Surrogate-model predictions

formula  theory  remark  modulus of elasticity in tension [GPa]
amorphous Si65Zr20Sr15 oxide  ML-r2SCAN+rVV10  a learned potential made the glass  70
Co-B-Ni-Sn glass (31 at.% B, 30 at.% Ni and 8 at.% Sn, balance Co)  ML-r2SCAN meta-GGA  a learned potential made the glass; the modulus is about 15% above a fully relaxed glass's  152
Mg-Ti-O glass (cation ratio Mg:Ti = 66:34)  ML-r2SCAN+rVV10  a learned potential made the glass  123
Y13.2Si13.2Al12.5O53.1N7.9 glass  ML-r2SCAN+rVV10  a learned potential made the glass  115
Ni-Ta-Co glass (14 at.% Ta and 13 at.% Co, balance Ni)  ML-r2SCAN meta-GGA  a learned potential made the glass; the modulus is about 15% above a fully relaxed glass's  142
Bi30.9Ta8.8Hf2.1O29.7N28.5 glass  ML-r2SCAN+rVV10  a learned potential made the glass  63
amorphous N44Mg25Ga18In13 oxide  ML-r2SCAN+rVV10  a learned potential made the glass  71
amorphous B44As43Sr13 oxide  ML-r2SCAN+rVV10  a learned potential made the glass  43.9